Surrogate-model predictions for known or invented materials (not first-principles results):

Formula	Symmetry	System	Functional	Remark	Result
FePt (001)/KErTe2 (0001), lattice match 2	-	-	ML-r2SCAN+rVV10 with HSE06 band edges	this method failed a lab check; 4f levels left out	Ec − EF at the interface 1.95 eV
CsNaPbCl6	P312	-	ML-r2SCAN+rVV10	-	predicted Eg 2.20 eV
CsSn2VF8(1 0 0) slab	P-1	from the bulk band edges	ML-HSE06 hybrid DFT	-	E_vac − E_VBM 5.96 eV
lanthanum oxyorthosilicate	C2/c	temperature: 300 K	ML-r2SCAN meta-GGA	-	lattice thermal conductivity κl in the absence of isotopic disorder 1.87 W/mK